# Machine-learning estimates for known or invented materials (not simulated directly)

compound	space group	case	theory	remark	result
Mg3Zr24NbN32	P-62c	-	ML-HSE06	-	predicted band gap 0.00 eV
a-LaSrOx (La:Sr = 54:46)	-	-	ML-r²SCAN+rVV10	a learned potential made the glass	density 5.32 g/cm³
Ge3WN4	C2/c	(11-1) surface	ML-r2SCAN	-	work function 4.70 eV
orthorhombic Sr6Sb5O18	Pmm2	-	ML-r2SCAN	-	bulk modulus 136 GPa
Cs3U2O6(AsO4)	C2/c	-	ML-HSE06	-	predicted band gap 4.27 eV
hexagonal MoP(0001) deposited on rhombohedral LaAlO3(10-14)	-	-	ML-r²SCAN+rVV10	this method failed a lab check	work of separation 2.03 J/m²
Y0.5Bi0.5ScO3/YScO3, pseudomorphic on LaScO3(001)	-	-	an ML model of a dielectric-dependent hybrid+SOC	this method failed a lab check	electron barrier from the first layer into the second 1.47 eV
La6GeSe5	C2/m	-	ML-HSE06	-	predicted band gap 0.00 eV